GeSiB2As4O13 (P1) | ML-DFT (r2SCAN) | m_h* 6 m_e
Sn2Ag2TeSe4 (P21/c) | ML-r2SCAN+rVV10, without spin-orbit coupling, averaged at 300 K, over all directions | direction-averaged hole mass 0.7 m_e
SnGeO3 (R-3) | ML-DFT (r2SCAN) | m_h* 0.6 m_e
Li2NiSnP2O8 (Pmc21) | ML-r2SCAN+U | m_h* 3 m_e
ZnRb2Se2 (Ibam) | ML-r2SCAN+rVV10 | m_h* 2.7 m_e
K2Tl3NaI6 (Aem2) | ML-r2SCAN+rVV10 | m_h* 0.8 m_e
RuAcCa2O6 (Pc) | ML-DFT (r2SCAN) | m_h* 11 m_e
BaCa2MgF8 (Fmm2) | ML-DFT (r2SCAN) | m_h* 8 m_e